Neither calculated nor measured, every value below is a machine-learned model's estimate of what the named method would find. Some random noise has been added.

In the case of a substitutional Na atom as a nearest neighbour of one N atom in an interstitial position in germanium, the pair dissociation energy (energy needed to split the neutral pair into isolated neutral defects) from surrogate HSE06 is about 2.20 eV.
For the neutral-pair binding energy for substitutional Zr on the Mo site next to the N-on-S substitution in bulk 2H-MoS2, the surrogate HSE06 value is about 0.62 eV.
For an interstitial N atom taken up by a vacant In site in crystalline InGaZnO4, with Ga and Zn ordered in rows (remark: all defects neutral), surrogate HSE06 gives the pairwise binding energy as about 3.6 eV.
The surrogate r2SCAN+rVV10 data give the work of separation (relaxed, with the impurity staying on whichever surface gives the lower energy) for an interface holding 8.2 atoms/nm² of N between CuZn(110) and Mo2C(111) (ζ-Fe2N structure) (remark: this method has passed no lab check, and failed one on pairs that react) as 1.9 J/m².
Result for one Ta atom in an interstitial position at the interface between W and Ge(111) (remark: an idealized interface), surrogate r2SCAN level, best-site segregation energy (interface minus semiconductor interior): about -3.65 eV.
Using surrogate r2SCAN, we find that the work of separation (relaxed, with the impurity staying on whichever surface gives the lower energy) for TaN-ended ε-TaN-type TaN(11-21) coated with Sb(0001), with 5.7 F atoms per square nanometre at the boundary (remark: not checked against measurements) is 0.1 J/m2.
Entry for a film of NiAl(110) on MnP-type NiSi(111) with Zr at 1/4 monolayer coverage at the interface (remark: not checked against measurements): surrogate r2SCAN interfacial work of separation = 2.26 J/m2.
Note that the surrogate HSE06 defect-pair binding energy for the nearest-neighbour configuration of a single Hf atom replacing C and substitutional B in C (Fd-3m) (remark: all defects neutral) is about 1.7 eV.
The entry for the Te_O substitutional defect and a single La atom replacing Ga in adjacent positions in the β-Ga2O3 lattice records the surrogate HSE06 binding energy (neutral pair relative to its separate neutral parts, positive if bound) as about -0.8 eV.
For the nearest-neighbour configuration of an extra Al atom between lattice sites and one Ag atom in place of a host Ge atom in SiGe, ordered as zinc blende (the real alloy is random), the neutral-pair binding energy at the surrogate HSE06 level of theory is 3.08 eV.
[surrogate r2SCAN] The best-site segregation energy for an interstitial Cl atom at the Ge(111) face beneath a layer of Hf3Si2 (remark: an idealized interface) is -4.0 eV.
For the relaxed separation work (lower of the values for leaving the impurity on the film or on the substrate) of Ni(001) on RuO2(110) (rutile structure) with Si at 1/4 monolayer coverage trapped beneath the film (remark: this method has passed no lab check, and failed one on pairs that react), surrogate r2SCAN+rVV10 yields 2.7 J/m².
Checked the surrogate HSE06 neutral-pair binding energy for a defect pair in SiGe with S at an interstitial site next to the S interstitial and got 0.82 eV.
The surrogate r2SCAN result for the best-site segregation energy of a single H interstitial sitting between the Li film and the Si(001) surface (remark: an idealized interface) is -1.90 eV.
For interstitial Fe at the interface of Si(110) with an overlayer of W (remark: an idealized interface), surrogate r2SCAN gives the interfacial segregation energy (energy at the preferred interface site, taking the semiconductor interior as zero) as about -1.8 eV.
If surrogate HSE06 is used for a defect pair in zinc-blende CdTe with N at a site normally held by Te next to Cr at an interstitial site, the resulting pair stabilization energy (energy saved by combining two neutral defects into a neutral complex) is 3.15 eV.
The predicted association energy (energy released on pairing, with all species neutral) for a single N adatom and P occupying one Se site in adjacent positions in the monolayer WSe2 lattice, using surrogate HSE06, is about 1.0 eV.
As for Ag(001) deposited over 2.2e14 atoms/cm² of H on MoSi2(001) (molybdenum disilicide structure) (remark: this method has passed no lab check, and failed one on pairs that react), the relaxed separation work (lower of the values for leaving the impurity on the film or on the substrate) with surrogate r2SCAN+rVV10 comes out at 1.9 J/m2.
